Machine-learning estimates:

ML-r²SCAN gives InAlMoSe6 (space group P21) a hole effective mass of 1.86 m₀. ML-r²SCAN+U predicts that CoNa5Cl8 (space group Cmmm) has a hole effective mass of 7.6 m₀.